Surrogate-model predictions

[estimated r2SCAN+rVV10] Pm-3m YbIn(111) on P63/mmc MoS2(0001) (remark: this method failed a lab check: work of separation): ideal work of separation = 1.1 J/m^2
[estimated r2SCAN+rVV10] cubic CuI (100)/SrTiO3 (100): ideal work of separation = 0.6 J/m^2
[estimated r2SCAN+rVV10] Pm-3m TaIr3(111) on P-3m1 Mg3Sb2(0001) (remark: this method failed a lab check: work of separation): ideal work of separation = 2.1 J/m^2
[estimated r2SCAN+rVV10] Hf3Al3C5 (0001)/Co2MnGe (110): ideal work of separation = 3.5 J/m^2
[estimated r2SCAN+rVV10] P4/mmm PdHg(101) on Fm-3m TaC(100): ideal work of separation = 2 J/m^2
[estimated r2SCAN+rVV10] TiRe (110)/Hf5Te4 (100): ideal work of separation = 2.2 J/m^2
[estimated r2SCAN+rVV10] ScAl3 (100)/NbPd3 (001): ideal work of separation = 5.1 J/m^2
[estimated r2SCAN+rVV10] Fe (110)/Nb2C (100): ideal work of separation = 3.4 J/m^2
[estimated r2SCAN+rVV10] SnF3 (100)/RuTe2 (100): ideal work of separation = 0.5 J/m^2
[estimated r2SCAN+rVV10] TiN (100)/Ni2B (110): ideal work of separation = 2.6 J/m^2
[estimated r2SCAN+rVV10] In (101)/YVO4 (100) (remark: this method failed a lab check: a work of adhesion's change between two substrates): ideal work of separation = 0.5 J/m^2
[estimated r2SCAN+rVV10] AgYTe2 (001)/BeS (110): ideal work of separation = 0.3 J/m^2
[estimated r2SCAN+rVV10] Sb2Te (0001)/BiOF (001) (remark: this method failed a lab check: work of separation): ideal work of separation = 0.3 J/m^2
[estimated r2SCAN+rVV10] Pnma CaTiO3(010) on Pnnm FeP2(101): ideal work of separation = 1.8 J/m^2
[estimated r2SCAN+rVV10] CuAl (001)/LaMg2 (100): ideal work of separation = 2.8 J/m^2
[estimated r2SCAN+rVV10] HfIr3 (100)/SnSe2 (0001) (remark: this method failed a lab check: work of separation): ideal work of separation = 3.2 J/m^2
[estimated r2SCAN+rVV10] F-43m AlSb(100) on Pnnm PtO2(110): ideal work of separation = 3.4 J/m^2
[estimated r2SCAN+rVV10] Cd (0001)/KLaTe2 (0001) (remark: this method failed a lab check: work of separation): ideal work of separation = 0.2 J/m^2
[estimated r2SCAN+rVV10] P4/mbm V3B2(100) on I-42d ZnSiAs2(101) (remark: this method failed a lab check: work of separation): ideal work of separation = 2.7 J/m^2
[estimated r2SCAN+rVV10] Pbcn Mo2C(101) on P6/mmm HfB2(10-11): ideal work of separation = 4.3 J/m^2
[estimated r2SCAN+rVV10] AlTi4N3 (0001)/SiO2 (110) (I-42d) (remark: this method failed a lab check: work of separation): ideal work of separation = 2.9 J/m^2
[estimated r2SCAN+rVV10] I-4 Ti3Ge(101) on R-3m RbLuO2(0001) (remark: this method failed a lab check: work of separation): ideal work of separation = 0.4 J/m^2
[estimated r2SCAN+rVV10] Cr2AlC (0001)/RbSmSe2 (10-14) (remark: this method failed a lab check: work of separation): ideal work of separation = 1.8 J/m^2
[estimated r2SCAN+rVV10] Pb (001)/Ta2Si (112) (remark: this method has passed no lab check, and failed one on pairs that react): ideal work of separation = 1.8 J/m^2
[estimated r2SCAN+rVV10] Fd-3m LuIr2(111) on Im-3m Nb(110): ideal work of separation = 5.3 J/m^2
[estimated r2SCAN+rVV10] Ibam V6Si5(010) on Pnma GeSe(100) (remark: this method failed a lab check: work of separation): ideal work of separation = 1.7 J/m^2
[estimated r2SCAN+rVV10] TbZn (100)/KCl (100) (remark: this method failed a lab check: work of separation): ideal work of separation = 0.3 J/m^2
[estimated r2SCAN+rVV10] I4/mmm WSi2(001) on P42/mmc PtS(110) (remark: this method failed a lab check: work of separation): ideal work of separation = 2.9 J/m^2
[estimated r2SCAN+rVV10] NiSb2 (010)/Ni3N (11-21): ideal work of separation = 2.1 J/m^2
[estimated r2SCAN+rVV10] ScSi (001)/V2AlC (0001): ideal work of separation = 3.6 J/m^2
[estimated r2SCAN+rVV10] Fm-3m Co2MnAl(100) on Fm-3m ScS(100): ideal work of separation = 2.2 J/m^2
[estimated r2SCAN+rVV10] Li2Se (111)/Ag2BaSnSe4 (010): ideal work of separation = 0.3 J/m^2